Output of a DFT surrogate for materials that may not exist (not first-principles results).

formula  space group  method  result
NaBi$_{3}$O$_{5}$S$_{3}$  P-62m, hexagonal  ML-DFT-r2SCAN  hole effective mass m$_{h}$* 1.2 m0
Na3LaS3  R3m  ML-HSE06 with spin-orbit coupling where it matters, averaged at 300 K, over all directions  direction-averaged hole mass from HSE06 2.0 m0
LaInOSe$_{2}$  P4/nmm, tetragonal  ML-r2SCAN+rVV10  hole effective mass m$_{h}$* 1.1 m0
Cd$_{4}$MnTe$_{5}$  I-4, tetragonal  ML-DFT-r2SCAN  hole effective mass m$_{h}$* 0.8 m0
RbKZrF6  P-31c  ML-DFT-r2SCAN  hole effective mass m$_{h}$* 37 m0
C$_{11}$H$_{19}$ClN$_{2}$Pd  P-1, triclinic  ML-r2SCAN+rVV10  hole effective mass m$_{h}$* 17 m0
RbV$_{3}$O$_{6}$(SO$_{3}$)$_{2}$  Imma, orthorhombic  ML-DFT-r2SCAN  hole effective mass m$_{h}$* 5 m0
LiSc(BH4)4  Ccc2  ML-DFT-r2SCAN  hole effective mass m$_{h}$* 3 m0
SrCaNdRuO$_{6}$  C2/m, monoclinic  ML-r2SCAN+rVV10  hole effective mass m$_{h}$* 5 m0
(NH$_{4}$)$_{2}$HfBr$_{6}$  Fm-3m, cubic  ML-DFT-r2SCAN  hole effective mass m$_{h}$* 1.9 m0
Cu$_{2}$CaNpO$_{4}$  P2/m, monoclinic  ML-DFT-r2SCAN  hole effective mass m$_{h}$* 5 m0
barium oxychloride  P6$_{3}$mc, hexagonal  ML-r2SCAN+rVV10  hole effective mass m$_{h}$* 13 m0
Ca8Ta16O31  Cm  ML-DFT-r2SCAN  hole effective mass m$_{h}$* 2.4 m0
Ba(SPbN)Cl·H$_{2}$Te  Pnma, orthorhombic  ML-r2SCAN+rVV10  hole effective mass m$_{h}$* 0.9 m0
Na$_{2}$SrPbCl$_{6}$  R3, rhombohedral  ML-r2SCAN+rVV10  hole effective mass m$_{h}$* 6 m0
Li$_{2}$KAsBr$_{6}$  R-3, rhombohedral  ML-r2SCAN+rVV10  hole effective mass m$_{h}$* 4 m0
N$_{12}$H$_{22}$La$_{2}$O$_{23}$  P1, triclinic  ML-r2SCAN+rVV10  hole effective mass m$_{h}$* 20 m0
Ni$_{2}$ScSbO$_{6}$  R3, rhombohedral  ML-r2SCAN+U  hole effective mass m$_{h}$* 7 m0
Si10H6Cl4CuF2N2  P-1  ML-r2SCAN+rVV10  hole effective mass m$_{h}$* 3 m0
Tl2Ac2ZrSe6  C2/m  ML-r2SCAN+rVV10  hole effective mass m$_{h}$* 0.4 m0
Pb2TiSi2O8  P21/c  ML-DFT-r2SCAN  hole effective mass m$_{h}$* 2.9 m0
MnCrCu$_{4}$OsO$_{8}$  P1, triclinic  ML-r2SCAN+U  hole effective mass m$_{h}$* 4 m0
Zn$_{2}$Fe$_{2}$Tc$_{2}$O$_{9}$  P-3c1, trigonal  ML-DFT-r2SCAN  hole effective mass m$_{h}$* 5 m0
Ba$_{6}$P$_{3}$Br$_{2}$Cl  P-3m1, trigonal  ML-r2SCAN+rVV10  hole effective mass m$_{h}$* 5 m0